Estimates for ideal, clean interfaces

[ML-predicted r²SCAN+rVV10] cubic Ge(110)/tetragonal LaCuOS(102) interface: work of interfacial separation = 1.12 J m-2
[ML-predicted r²SCAN+rVV10] Fm-3m HoAs(100) on P4/nmm BiOI(001) (remark: this method failed a lab check: work of separation): work of interfacial separation = 0.49 J m-2